README: all listed values are machine-learned estimates of what the stated method would give and should not be cited as calculations or measurements. Some random noise has been added.

If you need the binding energy (positive if they attract) (between neutral defects) for the vacancy–germanium complex (V_Ga–Ge_Ga) in gallium(III) antimonide-I, ML-predicted HSE06 gives about 1.06 eV.
For the complex formed by scandium at an interstitial site and a hydrogen dopant on an oxygen site (Sc_i–H_O) in anatase titanium dioxide (I4_1/amd, No. 141), the ML-predicted HSE06 binding energy for neutral pair from neutral constituents (positive = bound) is 1.5 eV.
Question: For a nearest-neighbor F_O–Zrᵢ pair in α-tin monoxide, what is the association energy for neutral defects (> 0 is attractive) in ML-predicted HSE06? Answer: 0.0 eV.
ML-predicted HSE06 | the Au–F complex (Au_Si–F_O) in quartz (silicon dioxide) (P3_221) | binding energy (positive if they attract) (between neutral defects) | 6.26 eV
ML-predicted HSE06 predicts the binding energy (positive if they attract) (between neutral defects) for Pd in an interstitial position complexed with vanadium in an interstitial position in zinc-blende SiC to be 2.34 eV.
Note that the ML-predicted HSE06 pair dissociation energy (energy needed to split the neutral pair into isolated neutral defects) for the nearest-neighbour pair of one Ta atom adsorbed on the sheet and P occupying one S site in monolayer MoS2 is 0.8 eV.
ML-predicted HSE06 puts the E_bind (neutral defects, energy cost of separating the pair) for a complex of a lanthanum-on-boron substitution and an interstitial ruthenium atom in zinc-blende boron nitride at 1.0 eV.
